1. Ti2Co3Fe in Pbam: ML-DFT-r2SCAN highest plasma frequency 3.54 eV
2. MnCoK2Te4 in No. 70: ML-r2SCAN+rVV10 highest plasma frequency 1.05 eV
3. UIn3Sc3Se8 in No. 166: ML-r2SCAN+rVV10 highest plasma frequency 0.65 eV
4. Sn6InY in No. 10: ML-DFT-r2SCAN highest plasma frequency 5.55 eV
5. Pd13Ni4Zn6Zr3Y3 in No. 146: ML-DFT-r2SCAN highest plasma frequency 3.19 eV
6. Sr2Zn7 in P-62m: ML-DFT-r2SCAN highest plasma frequency 5.09 eV
7. Ir2MnSc3 in No. 123: ML-DFT-r2SCAN highest plasma frequency 3.93 eV
8. Ba2Ir2Ga5 in P4mm: ML-DFT-r2SCAN highest plasma frequency 3.23 eV
9. Fe3SbAuO6F8 in No. 65: ML-r2SCAN+rVV10 highest plasma frequency 1.84 eV
10. Ru17Th2 in No. 166: ML-DFT-r2SCAN highest plasma frequency 3.59 eV
11. Au4Al6ScY2 in No. 38: ML-DFT-r2SCAN highest plasma frequency 4.45 eV
12. NiZn14S in No. 65: ML-DFT-r2SCAN highest plasma frequency 6.78 eV
13. Zn11MgSr in No. 12: ML-DFT-r2SCAN highest plasma frequency 6.55 eV
14. Cr7TiTh3Si10 in No. 3: ML-DFT-r2SCAN highest plasma frequency 1.45 eV
15. Ga2Mg3O4 in No. 166: ML-DFT-r2SCAN highest plasma frequency 4.30 eV
16. V2CoTe2 in No. 72: ML-DFT-r2SCAN highest plasma frequency 1.25 eV
17. AlPt2In6 in No. 71: ML-DFT-r2SCAN highest plasma frequency 5.80 eV
18. GaCuNi14 in No. 38: ML-DFT-r2SCAN highest plasma frequency 5.18 eV
19. W5PdZr in No. 4: ML-DFT-r2SCAN highest plasma frequency 4.31 eV
20. Sn2AuPdSr in No. 129: ML-DFT-r2SCAN highest plasma frequency 5.66 eV
21. NiMnLaGe2 in No. 164: ML-DFT-r2SCAN highest plasma frequency 3.26 eV
22. YZnPb2Se5 in No. 36: ML-r2SCAN+rVV10 highest plasma frequency 2.46 eV
23. Zn4IrY in No. 12: ML-DFT-r2SCAN highest plasma frequency 4.59 eV
24. InRuY3 in No. 11: ML-DFT-r2SCAN highest plasma frequency 2.40 eV